Estimated by a model fitted to DFT

Formula, System, Method, Energy gain upon As_O(+1) + Si_O(+2) → As_O–Si_O(+3) [eV]
α-quartz SiO2, As_O-Si_O pair, ML-HSE06, 2